Learned estimates of DFT results for materials that may not exist (not simulated directly):

ML-r²SCAN run on Hf₇Ti₃O₂₀ in No. 65 finished: static dielectric constant = 37.3
ML-r²SCAN run on HgMg₂P₂ in No. 36 finished: static dielectric constant = 22.3